Estimated by a model fitted to DFT

| compound | theory | remark | ideal work of separation (W_sep) [J/m²] |
|---|---|---|---|
| Pm-3m LuPd (110) on top of P4/mmm TiAl (001) | surrogate r²SCAN+rVV10 | - | 3.38 |
| I4/mmm TiAl3 (101) on top of Pm-3m HfRu (110) | surrogate r²SCAN+rVV10 | - | 3.84 |
| Pnma TiSi(110) on Cmcm ZrSi(010) | surrogate r²SCAN+rVV10 | - | 2.31 |
| Fm-3m Al(110) on R-3c Ni3C(01-12) | surrogate r²SCAN+rVV10 | - | 4.26 |
| Pmmn Cu3Sn (001) on top of Pm-3m BaMoO3 (110) | surrogate r²SCAN+rVV10 | - | 0.76 |
| Pnma TlAgTe (100) on top of Pnma PbBr2 (001) | surrogate r²SCAN+rVV10 | - | 0.43 |
| P4/mbm YB4 (100) on top of Pm-3n Mo3Ge (111) | surrogate r²SCAN+rVV10 | - | 3.28 |
| I4/mmm In (001) on top of Fm-3m YPo (100) | surrogate r²SCAN+rVV10 | - | 1.11 |
| Pm-3m RuAl (110) on top of Fm-3m Au (111) | surrogate r²SCAN+rVV10 | - | 3.01 |
| P63/mmc Co (10-11) on top of Pm-3m ZrRu (111) | surrogate r²SCAN+rVV10 | - | 4 |
| P4/mmm TaRu (101) on top of P63/m Ti3Se4 (10-10) | surrogate r²SCAN+rVV10 | - | 1.81 |
| Pm-3m TiRu(110) on I-42d AgGaTe2(110) | surrogate r²SCAN+rVV10 | this method failed a lab check: work of separation | 2.31 |
| R-3m LiPb (11-20) on top of Fm-3m GeTe (110) | surrogate r²SCAN+rVV10 | this method failed a lab check: work of separation | 0.67 |
| P6/mmm SrAg5 (10-10) on top of P4/nmm BaHCl (001) | surrogate r²SCAN+rVV10 | this method failed a lab check: work of separation | 0.47 |
| P42/mnm Ti2N (110) on top of I41/amd ThSiO4 (100) | surrogate r²SCAN+rVV10 | this method failed a lab check: work of separation | 1.93 |
| P63/mmc InSe (0001) on top of Pnma SrGd2O4 (001) | surrogate r²SCAN+rVV10 | - | 0.33 |